# A fitted model's guesses for possibly hypothetical materials (not simulated directly)

Calculations on melt-quenched amorphous Sn–Ga–In–Zn–O (18.2 at.% Sn, 8.6 at.% Ga, 6.3 at.% In, 4.1 at.% Zn and 62.8 at.% O) with ML-r²SCAN (remark: a learned potential made the glass) yield an ε(0) of 14.3.
Calculations on the Ge(001)/Pd5B2 interface with ML-r²SCAN yield a specific interface energy γi of 0.30 J/m2.
Calculations on Sn in Cu at 450 K with ML-r²SCAN yield a free energy change per solute atom on segregation from the bulk to grain boundaries of -0.63 eV.
Calculations on NbAsF13 [P-42_1m] with ML-r2SCAN+rVV10 yield a modulus of rigidity of 5.5 GPa.